Learned estimates of DFT results for materials that may not exist (not first-principles results).

triclinic Li₄W₃Se₅ (space group P1̄); ML-DFT-r2SCAN; bulk modulus K: 54 GPa
largely disordered IrLu gate on zirconia, interfacial oxygen 7 nm⁻²; ML-DFT-r2SCAN (remark: a learned potential made the glass); unrelaxed W_sep: 4.43 J/m2
tetragonal SrVBiAsF₅ (space group P4/nmm); ML-DFT-HSE06; predicted E_gap: 0.35 eV
BeCa5P4 (space group P-3m1); ML-DFT-r2SCAN; static dielectric constant κ: 15.9
Fd3̄m magnesium orthogermanate (110)/C2/m HgCdO₂(111̄) heterojunction; ML-r²SCAN+rVV10 with HSE06 band edges; hole barrier from Mg₂GeO₄ into HgCdO₂: -1.31 eV
trigonal K₂In₄O₇ (space group P3̄1m); ML-DFT-HSE06; high-frequency dielectric constant ε∞: 3.50
zinc selenide (001) with a zirconium monosilicide overlayer; ML-DFT-r2SCAN; interfacial energy γ: 0.17 J/m2
Na2(OH)I (space group Pnma); ML-DFT-r2SCAN (remark: without LO-TO splitting); highest Γ-point phonon frequency: 3742 cm⁻¹
rhombohedral Ca₂Ag₉Sn (space group R3̄m), V_Sn (q = 0) center, at the Sn-rich extreme; ML-DFT-r2SCAN; energy of formation: 1.00 eV
sodium niobate/KTaₓNb₁₋ₓO₃ (x = 0.25) heterojunction grown on SrHf₀.₅Ge₀.₅O₃(001); an ML model of a dielectric-dependent hybrid + SOC (remark: this method failed a lab check); electron barrier from NaNbO₃ into KTa₀.₂₅Nb₀.₇₅O₃: -0.23 eV
monoclinic V₂Rh₃Ir₃ (space group Pm); ML-DFT-r2SCAN; plasma frequency ωp: 4.59 eV
amorphous lanthanum tantalum bismuth calcium oxide (La₀.₄₁Ta₀.₂₈Bi₀.₁₉Ca₀.₁₂O₁.₇₂); ML-r²SCAN+rVV10 (remark: a learned potential made the glass); gravimetric density: 7.05 g/cm3
Sr4LaGdSe2O12 (space group Pnnn); ML-DFT-HSE06; predicted E_gap: 3.86 eV
trigonal CaAlBO₄ (space group P3m1), temperature: 300; ML-DFT-r2SCAN; directionally averaged lattice thermal conductivity κl at 300 K for a monoisotopic composition (Peierls–Boltzmann equation, r2SCAN): 6.5 W/(m·K)
MnCu16Te3S11 (space group C2/m); ML-DFT-r2SCAN; shear elastic modulus: 21.8 GPa
rhombohedral Sr₉Ag₁₇Sb (space group R3m); ML-DFT-r2SCAN; bulk modulus K: 47.3 GPa